A fitted model's guesses for possibly hypothetical materials (not calculations)

At the ML-r2SCAN+rVV10 level, bilayer Hg₃AsSe₄I (remark: this method failed a lab check) shows a work of separation W_sep of 0.314 J/m^2.
At the ML-r2SCAN+rVV10 level, bilayer CaThI6 (remark: this method failed a lab check) shows a work of separation W_sep of 0.232 J/m^2.
According to ML-r2SCAN+rVV10, bilayer NbRu₂Te₂ (remark: this method failed a lab check) has a work of separation W_sep of 0.390 J/m^2.
According to ML-r2SCAN+rVV10, bilayer Nb2PTe2 (remark: this method failed a lab check) has a work of separation W_sep of 0.386 J/m^2.
According to ML-r2SCAN+rVV10, bilayer ScPSe₄ (remark: this method failed a lab check) has a work of separation W_sep of 0.249 J/m^2.
According to ML-r2SCAN+rVV10, bilayer FeI₂ (remark: this method failed a lab check) has a work of separation W_sep of 0.216 J/m^2.
According to ML-r2SCAN+rVV10, bilayer CrP2S7 (remark: this method failed a lab check) has a work of separation W_sep of 0.222 J/m^2.
According to ML-r2SCAN+rVV10, bilayer NaSnPO3F(OH) (remark: this method failed a lab check) has a work of separation W_sep of 0.565 J/m^2.
According to ML-r2SCAN+rVV10, bilayer CaHCl (remark: this method failed a lab check) has a work of separation W_sep of 0.363 J/m^2.
At the ML-r2SCAN+rVV10 level, bilayer TaSe2I2 (remark: this method failed a lab check) shows a work of separation W_sep of 0.233 J/m^2.
At the ML-r2SCAN+rVV10 level, bilayer NiGa₂S₄ (remark: this method failed a lab check) shows a work of separation W_sep of 0.271 J/m^2.
At the ML-r2SCAN+rVV10 level, bilayer Cu3Pt2O6Br2 (remark: this method failed a lab check) shows a work of separation W_sep of 0.323 J/m^2.
At the ML-r2SCAN+rVV10 level, bilayer HfOsSe4 (remark: this method failed a lab check) shows a work of separation W_sep of 0.335 J/m^2.
According to ML-r2SCAN+rVV10, bilayer LuI2 (remark: this method failed a lab check) has a work of separation W_sep of 0.217 J/m^2.
At the ML-r2SCAN+rVV10 level, bilayer Hf₂PTe₂ (remark: this method failed a lab check) shows a work of separation W_sep of 0.355 J/m^2.
At the ML-r2SCAN+rVV10 level, bilayer Cr₆AgTe₆ (remark: this method failed a lab check) shows a work of separation W_sep of 0.392 J/m^2.